Surrogate-model predictions for possibly hypothetical materials

Calculations on the KLaS<sub>2</sub>(10-14) [R-3m]/AlInP<sub>2</sub>(100) [P-4m2] [zincblende (110)] heterojunction with ML-r2SCAN+rVV10 with HSE06 band edges yield a valence band lineup (KLaS<sub>2</sub> measured from AlInP<sub>2</sub>) of -1.3 eV.
With ML-r2SCAN meta-GGA, we obtain for ordered K<sub>0.5</sub>Rb<sub>0.5</sub>C [I4mm] a hole effective mass of 4 m_e.